{"compound": "K6Se4Zn", "space_group": "P63mc", "system": "zinc self-interstitial", "method": "ML-r2SCAN with HSE06 band edges", "remark": "further charges may be stable", "transition level ε(0/+) measured from the VBM [eV]": 1.9}
{"compound": "MgHgCd2S4", "space_group": "I-42m", "system": "Eu on Hg's site", "method": "ML-r2SCAN+rVV10 with HSE06 band edges", "remark": "further charges may be stable", "transition level ε(0/+) measured from the VBM [eV]": 0.8}
{"compound": "Ca4LaO(BO3)3", "space_group": "Cm", "system": "Ca on La's site", "method": "ML-DD-RSH-CAM", "remark": "further charges may be stable", "transition level ε(0/+) measured from the VBM [eV]": 1.2}
{"compound": "C13H13N5O6", "space_group": "P-1", "system": "molybdenum at the hydrogen position", "method": "ML-r2SCAN with HSE06 band edges", "remark": "further charges may be stable", "transition level ε(0/+) measured from the VBM [eV]": 1.7}
{"compound": "CFK3O3", "space_group": "R-3c", "system": "potassium self-interstitial", "method": "ML-r2SCAN with HSE06 band edges", "remark": "further charges may be stable", "transition level ε(0/+) measured from the VBM [eV]": 5.2}
{"compound": "Cs3H5Mg", "space_group": "I4/mcm", "system": "vacancy on the hydrogen sublattice", "method": "ML-r2SCAN with HSE06 band edges", "remark": "further charges may be stable", "transition level ε(0/+) measured from the VBM [eV]": 2.4}
{"compound": "protactinium(V) oxybromide", "space_group": "C2/m", "system": "magnesium at the oxygen position", "method": "ML-r2SCAN with HSE06 band edges", "remark": "further charges may be stable", "transition level ε(0/+) measured from the VBM [eV]": 2.5}
{"compound": "AgGaSe2", "space_group": "I-42d", "system": "interstitial Se", "method": "ML-r2SCAN with HSE06 band edges", "remark": "further charges may be stable", "transition level ε(0/+) measured from the VBM [eV]": 0.3}
{"compound": "KZnP", "space_group": "P4/nmm", "system": "Al on Zn's site", "method": "ML-r2SCAN with HSE06 band edges", "remark": "further charges may be stable", "transition level ε(0/+) measured from the VBM [eV]": 1.6}
{"compound": "IK3O", "space_group": "Pm-3m", "system": "vacancy on the oxygen sublattice", "method": "ML-hybrid DFT (HSE06)", "remark": "further charges may be stable", "transition level ε(0/+) measured from the VBM [eV]": 2.1}
{"compound": "CsS4SiSm", "space_group": "P212121", "system": "nitrogen at the sulfur position", "method": "ML-DD-RSH-CAM", "remark": "further charges may be stable; 4f levels left out", "transition level ε(0/+) measured from the VBM [eV]": 1.5}
{"compound": "Ag2BeSe4Sn", "space_group": "I-4", "system": "aluminum at the beryllium position", "method": "ML-DD-RSH-CAM", "remark": "further charges may be stable", "transition level ε(0/+) measured from the VBM [eV]": 1.8}
{"compound": "Au3Bi4Ho3", "space_group": "I-43d", "system": "bismuth self-interstitial", "method": "ML-r2SCAN+rVV10 with HSE06 band edges", "remark": "further charges may be stable; 4f levels left out", "transition level ε(0/+) measured from the VBM [eV]": 0.8}
{"compound": "MoO6Sc2", "space_group": "P212121", "system": "aluminum at the oxygen position", "method": "ML-DD-RSH-CAM", "remark": "further charges may be stable", "transition level ε(0/+) measured from the VBM [eV]": 4.0}
{"compound": "Se2SrTe", "space_group": "Pm", "system": "chlorine at the selenium position", "method": "ML-DD-RSH-CAM", "remark": "further charges may be stable", "transition level ε(0/+) measured from the VBM [eV]": 1.0}
{"compound": "C6H15N3O7", "space_group": "C2/c", "system": "P on N's site", "method": "ML-hybrid DFT (HSE06)", "remark": "further charges may be stable", "transition level ε(0/+) measured from the VBM [eV]": 1.6}